Estimates for ideal, clean interfaces

Crystal & Theory & Remark & Work of interfacial separation [J m-2] \\
\hline
P-3m1 HfTe2(0001) on P6/mmm TaB2(10-12) & ML-predicted r2SCAN+rVV10 & - & 1.2 \\
monoclinic Pt5Se4(001)/cubic LiTl(100) interface & ML-predicted r2SCAN+rVV10 & - & 2 \\
hexagonal YSi2(10-10)/cubic ZnCr2O4(100) interface & ML-predicted r2SCAN+rVV10 & this method failed a lab check: work of separation & 2.1 \\
hexagonal Ti(10-10)/tetragonal In(001) interface & ML-predicted r2SCAN+rVV10 & - & 3 \\
cubic CoSi2(111)/orthorhombic Ni3B(001) interface & ML-predicted r2SCAN+rVV10 & - & 4 \\
P63/mmc Ti3SiC2(0001) on P-3m1 Sm2O2S(0001) & ML-predicted r2SCAN+rVV10 & this method failed a lab check: work of separation & 2.9 \\
orthorhombic IrSi(101)/cubic Rh(100) interface & ML-predicted r2SCAN+rVV10 & - & 4.6 \\